# Machine-learning estimates for known or invented materials

Compound & Space group & Method & Total solar absorptance of an opaque surface [%] \\
\hline
W$_{2}$TaNaN$_{4}$ & P6$_{3}$/mmc & ML-r2SCAN+rVV10 & 62.8 \\
ZrCoCdSc & Pmmm & ML-r²SCAN & 46.4 \\
RhCuSrBaSi$_{2}$ & Pmm2 & ML-r²SCAN & 47.8 \\
ordered La$_{2}$Al$_{0.5}$Ga$_{0.5}$Sn$_{3}$Ir$_{4}$ & P4/mmm & ML-r²SCAN & 46.9 \\